Predictions of a model fitted to DFT for real and hypothetical materials (not first-principles results)

Calculations on TiLi2N2 in No. 137 with ML-HSE06 hybrid DFT yield an estimated energy gap of 3.03 eV.